Surrogate-model predictions

We ran surrogate HSE06 on tin in place of one gallium atom paired with a manganese atom at an interstitial site in wurtzite GaN [P63mc] and found that its defect-pair binding energy for Sn_Ga(+1) + Mn_i(0) → Sn_Ga–Mn_i(+1) is 0 eV.
We ran estimated HSE06 on Fe on B's site next to Ni on B's site in bulk hexagonal BN and found that its neutral binding energy is 0.92 eV.
We ran ML-predicted HSE06 on Sn on Ga's site next to interstitial Co in β-Ga2O3 and found that its neutral-state association energy is -0.43 eV.
When the F_i defect as a nearest neighbour of F occupying one Si site in 4H-SiC [P63mc] is calculated with estimated HSE06, the binding energy (positive if they attract) (F_Si(-1) + F_i(-1) → F_Si–F_i(-2)) is 1.66 eV.